Estimated by a model fitted to DFT

HfO2 in Pca21, interstitial H next to interstitial vanadium (V, which isn't a vacancy); ML-predicted HSE06; association energy for neutral pair from neutral constituents (energy released on pairing) 2.31 eV
diamond cubic Si, Pd occupying one Si site adjacent to As at a site normally held by Si; estimated HSE06 (remark: shallow levels aren't counted); 0/-1 thermodynamic level (from VBM) 1.02 eV
ZnTe in F-43m, vanadium migration by the interstitial mechanism, zinc-blende, charge +1; estimated r2SCAN; migration barrier 0.96 eV
rock-salt MgO, Ge atom occupying a Mg site next to a vacancy on the O site; ML-HSE06 (remark: shallow levels aren't counted); +3/+2 level, VBM-referenced 1.78 eV
cubic Y2O3 in Ia-3, V_O-Mn_i complex; ML-HSE06; reaction energy gain for v_O(+2) + Mn_i(+4) → v_O–Mn_i(+6) -2.12 eV
monoclinic ZrO2 in P21/c, Ag on Zr's site next to P on Zr's site; surrogate HSE06; binding energy, neutral complex from neutral partners 4.48 eV
zinc-blende ZnS, nearest-neighbour configuration of Ag substituting for Zn and Ni at a site normally held by Zn; surrogate HSE06; binding energy (positive if they attract) (Fermi level at mid-gap) 0.17 eV
α-Al2O3 in R-3c, B_Al-Cl_O complex; ML-estimated HSE06 (remark: shallow levels aren't counted); +1/-1 thermodynamic level (from VBM) 6.68 eV